| crystal | symmetry | method | result |
|---|---|---|---|
| monoclinic AlTa4Ca3O12 | Cm | ML-DFT-r2SCAN | vibrational Helmholtz energy A_vib at 100 K 63 meV per atom |
| trigonal TiGa3Sn2S8 | P3m1 | ML-r²SCAN+rVV10 | bulk modulus (K) 30 GPa |
| orthorhombic In2SbO3 | Immm | ML-r²SCAN+rVV10 | reflectivity at 450 nm 32 % |
| hexagonal Au4Sn2Ag3Ti | P63/mmc | ML-DFT-r2SCAN | ρλ product along the best axis 17 ×10⁻¹⁶ Ω m² |
| rhombohedral Mg5AsRh6 | R-3m | ML-DFT-r2SCAN | small-sphere absorption in water over the 400–700 nm range 19 μm²/μm³ |
| orthorhombic CoYO3 | Pnma | ML-r²SCAN+U | band-gap shift per unit pressure 4 meV/GPa |
| tetragonal Al7IrCa2 | P-4m2 | ML-DFT-r2SCAN | C11 116 GPa |
| monoclinic In2ZnBa2 | C2/m | ML-DFT-r2SCAN | Im ε_inter at ħω = 1 eV 23 |
| trigonal TaCo2Sb6Au3 | P-3m1 | ML-DFT-r2SCAN | reflectivity at 450 nm 57 % |
| trigonal RhCrYO6 | P-31c | ML-r²SCAN+U | log-log slope of magnetic moment versus volume 0.8 |
| orthorhombic NiV2 | Pnma | ML-DFT-r2SCAN | modulus of elasticity 209 GPa |
| monoclinic SnNiSi2O6 | C2/c | ML-DFT-r2SCAN | valence-band density-of-states effective mass 5 m_e |